Predictions of a model fitted to DFT for possibly hypothetical materials (not calculations):

Ca3 Co2 O6 [No. 15] by ML-r2SCAN+U → compression modulus 134 GPa
C2 Ni1 Sc1 [No. 129], (0 0 1) surface plane by an ML model of the study of adsorption in HSE06 (starting from r2SCAN's structures) → hybrid-DFT (HSE06) adsorption energy for *H -0.14 eV
film of ScVO4(100) on CaO(100) by ML-r2SCAN+rVV10 with HSE06 band edges → valence band offset E_v(ScVO4) − E_v(CaO) -2.49 eV
Pt1 Sb1 [No. 194] by ML-r2SCAN → predicted energy band gap 0.00 eV
Ge3 Mg2 N12 W4 [No. 14] by ML-r2SCAN → κ_L (avg., isotopically pure, 300 K, r2SCAN-BTE) 30.2 W/mK
Ca4 Ge6 Ir7 [No. 229] by ML-r2SCAN → predicted energy band gap 0.00 eV
Ag1 Au4 Pd5 [No. 123] by ML-r2SCAN → free-carrier plasma frequency 5.83 eV
amorphous Si74Al26 oxynitride with 17% N by ML-r2SCAN (remark: a learned potential made the glass) → static dielectric constant 5.45
Al1 O4 Tl1 Zn1 [No. 62] by ML-PBEsol → compression modulus 149 GPa
LiUSnS4 [Imma] by ML-r2SCAN → bulk resistivity at room temperature 109 μΩ-cm
Al3 As2 Ga1 Sb2 [No. 115] by ML-r2SCAN+rVV10 → G-modulus 38.3 GPa
GaAs/In0.0625Al0.9375As0.5625P0.4375 heterojunction, strained to GaAs (001) by ML-HSE06 with spin–orbit coupling (remark: this method failed a lab check) → conduction band offset E_c(In0.0625Al0.9375As0.5625P0.4375) − E_c(GaAs) -0.05 eV
copper tungsten sulfide (Cu2WS4) [No. 121] by ML-HSE06 → predicted energy band gap 2.31 eV
Bi2 Mg2 Sn1 [No. 164] by ML-r2SCAN → enthalpy of formation -0.12 eV/atom
double-layer Ga3Te2 by ML-r2SCAN+rVV10 (remark: this method failed a lab check) → ideal work of separation 0.288 J m-2
CoAl(111)/Pt2Si(101) interface by ML-r2SCAN+rVV10 (remark: this method failed a lab check) → work of separation W_sep 3.76 J m-2
Er2 Hg1 Te4 [No. 227], (1 1 1) surface plane by ML-r2SCAN+rVV10 → surface energy γ 0.57 J m-2
As1 Co1 O2 [No. 65] by ML-HSE06 → predicted energy band gap 0.05 eV
rubidium niobate (RbNbO3) [No. 148], Ca_Rb by ML-DD-RSH-CAM (remark: further charges may be stable) → (0/1-) defect level above the top of the valence band 6.40 eV
Al2 Na1 P1 Se2 [No. 119], (0 0 1) surface plane by ML-r2SCAN → E_vac − E_VBM 2.95 eV
Ni6 S6 Si4 Tm3 [No. 14] by ML-PBEsol with spin–orbit coupling → bulk resistivity at room temperature 69 μΩ-cm
Sb(0001)/monolayer PtSe2 contact by ML-r2SCAN+rVV10 → unrelaxed W_sep 0.27 J m-2
IrTi electrode on amorphous SiO2 by ML-r2SCAN (remark: a learned potential made the glass) → rigid work of separation 2.03 J m-2
NbNi3 deposited on AlGaAs2(001) by ML-r2SCAN with HSE06 band edges (remark: this method failed a lab check) → Schottky barrier height for electrons 0.95 eV
Pt alloyed with Al (T = 400 K) by ML-r2SCAN → ΔG_seg (bulk → GB) -0.05 eV
amorphous Ga95B3Si2 at 3.354 g/cm³ by ML-r2SCAN+rVV10 (remark: a learned potential made the glass) → Young's modulus of elasticity 166 GPa
body-centered cubic titanium, dilute Se dopant by ML-r2SCAN → solution energy E_sol (elemental solute reference) -1.38 eV
amorphous N49Si42C9 at 3.097 g/cm³ by ML-r2SCAN+rVV10 (remark: a learned potential made the glass) → formation energy -0.86 eV/atom
Cd1 Li2 Se4 Sn1 [No. 33], (1 0 0) surface plane by ML-r2SCAN+rVV10 → E_vac − E_VBM 6.05 eV
Ga2 Re1 [No. 70], (0 0 1) surface plane by ML-r2SCAN → E_ads(O) from r2SCAN -0.22 eV
a-Si-C-O (44 at.% C and 6 at.% O, balance Si, 2.239 g/cm3) by ML-r2SCAN+rVV10 (remark: a learned potential made the glass) → formation energy 0.06 eV/atom
C4 Hf1 Zr3 [No. 221] by ML-r2SCAN → predicted energy band gap 0.00 eV